Estimates from a network trained on simulations for materials that may not exist:

Gd4Tc2B3Os3C5 [P-1] by ML-r2SCAN meta-GGA -> real part of the dielectric constant at a wavelength of 633 nm 6.9
SrIn3Sn3 [P21/m] by ML-r2SCAN meta-GGA -> N(E<sub>F</sub>) 0.396 per eV per atom
ZrNiCu2 [P4/mmm] by ML-r2SCAN meta-GGA -> ρ<sub>calc</sub> 8.36 g/cm3
C15H10Pt4 [P1] by ML-r2SCAN+SOC -> spin-splitting coefficient α<sub>VB</sub> 0.2384 eV Å
junction between MgSe and InP on InP(001) by ML-HSE06+SOC -> estimated bandgap of MgSe 3.51 eV
Sc<sub>5</sub>Sb<sub>4</sub>Ga [#123] by ML-r2SCAN meta-GGA -> ε<sub>2</sub> at 633 nm 15.4
NaIr(SO4)2 [C2/m] by ML-r2SCAN meta-GGA -> estimated minimum direct band gap with spin-orbit coupling 2.25 eV
Cs6O2S [C2/m] by ML-r2SCAN+rVV10 shifted to the HSE06 gap -> birefringence at a wavelength of 589 nm 0.087
Hf<sub>3</sub>CoAl<sub>3</sub>Sn<sub>2</sub> [#189], neutral v<sub>Co</sub> center, at the Co-rich extreme by ML-r2SCAN meta-GGA -> change in net magnetisation 0.45 Bohr magnetons
kesterite Ag<sub>2</sub>CdSnS<sub>4</sub>, Na<sub>Cd</sub> center by ML-r2SCAN with HSE06 band edges (remark: further charges may be stable) -> transition level ε(0/-) measured down from the CBM 1.35 eV
Sc<sub>12</sub>Cu<sub>5</sub>Bi [#71] by ML-r2SCAN+rVV10 -> Poisson's ratio 0.289
Ca6Pd2Si [P-62m] by ML-r2SCAN meta-GGA -> ρ<sub>calc</sub> 3.29 g/cm3
BaCa<sub>2</sub>V<sub>4</sub>GeO<sub>15</sub> [#162], neutral Va<sub>Ca</sub> center, at the Ca-rich extreme by ML-r2SCAN meta-GGA -> formation energy before relaxation 12.3 eV
LaScGa<sub>2</sub>Al<sub>4</sub> [#123] by ML-r2SCAN meta-GGA -> average interband contribution to Im(ε) in the 800–2500 nm range 35.6
BaCuAl<sub>5</sub> [#11] by ML-r2SCAN meta-GGA -> N(E<sub>F</sub>) 0.309 per eV per atom
MgVO<sub>2</sub> [#166] by ML-HSE06, on the structure from r2SCAN+U, of the electrons alone, at long wavelengths -> Δn 0.161
Zn<sub>2</sub>Pt<sub>2</sub>Ge [#15] by ML-r2SCAN meta-GGA -> absorption cross section per unit volume of a small sphere in water from 400 to 700 nm 15.6 μm²/μm³
GaNi<sub>7</sub>Te<sub>14</sub>Ir<sub>17</sub> [#11] by ML-r2SCAN meta-GGA -> Young's modulus of elasticity 121 GPa
K2Na2CaMgCl8 [R3] by ML-r2SCAN+SOC -> spin-splitting energy ΔE (VB) 0.21 meV
Ba<sub>10</sub>Y<sub>2</sub>Sn<sub>3</sub>O<sub>19</sub> [#74] by ML-r2SCAN meta-GGA -> RI 1.97
ScNiAl<sub>2</sub> [#63] by ML-r2SCAN meta-GGA -> spectral reflectance R(λ) at 650 nm 57.0 %
NiSc<sub>2</sub>SbO<sub>6</sub> [#148] by ML-r2SCAN+U -> dE_g/dP -2 meV/GPa
CdInAsS [#29] by ML-HSE06 hybrid DFT -> below-bandgap Fresnel reflectance 0.220
Y2Ni4Pd2B [I4/mmm] by ML-r2SCAN meta-GGA -> B/G 3.78